Throughout this document, values are a machine-learned model's estimates of what the named functional would produce, not calculations or measurements. Some random noise has been added.

At the ML-predicted r2SCAN level, the energy of segregation (dopant at the optimal interface site minus dopant in the semiconductor) for the NiB/Si(110) interface with Ge on a host lattice site (remark: an idealized interface) is -0.1 eV.
Next is an overlayer of Rh(111) on rhombohedral perovskite-type LaAlO3(10-14) with 7.4 S atoms per square nanometre at the buried interface (remark: not checked against measurements), where ML-predicted r2SCAN puts the relaxed separation work at 0.2 J/m².
For substitutional Mg on the Si site at the buried interface of NiGa-covered SiGe(001) (remark: an idealized interface), the segregation energy (minimum dopant energy over interface sites minus its energy within the semiconductor) expected from ML-predicted r2SCAN is -2.0 eV.
Estimated defect-pair binding energy (all species neutral, positive for attraction) for the Sb_Si substitutional defect in the first coordination shell of Pd occupying one Si site in Si (Fd-3m) (ML-predicted HSE06): about 1.8 eV.
The predicted segregation energy (energy change on moving the dopant from inside the semiconductor to its most stable interface site) for an extra Nb atom between lattice sites at an interface site in the W (bcc)/Si(001) stack (remark: an idealized interface), using ML-predicted r2SCAN, is -2.6 eV.
With the ML-predicted HSE06 functional, the attachment energy (one extra neutral interstitial joining a neutral cluster, positive if bound) for the complex formed when a single B interstitial joins the Mg4V complex in silicon works out to 4.1 eV.
Based on ML-predicted r2SCAN+rVV10, the interfacial work of separation for the interface between Co(0001) and SiO2(101) (α-cristobalite structure) containing an amount of H equivalent to 0.12 ML (remark: this method failed a lab check: a work of adhesion's change between two substrates) is estimated at 0.37 J/m2.
As for Si substituting for Ga next to one Cu atom in an interstitial position in Ga2O3, the complex binding energy (sum of the two neutral formation energies minus that of the neutral pair) with ML-predicted HSE06 comes out at about -0.3 eV.
Estimated relaxed separation work (lower of the values for leaving the impurity on the film or on the substrate) for the La(001)/β-YF3-type YF3(010) interface after the addition of an amount of O equivalent to 2/3 ML (remark: not checked against measurements) (ML-predicted r2SCAN): about 0.8 J/m².
The dopant segregation energy (best interface site relative to the semiconductor interior, negative if the interface is preferred) for an interstitial Na atom at the interface that Si(110) forms with ErSi (CrB type) (remark: an idealized interface), according to ML-predicted r2SCAN, is -0.4 eV.
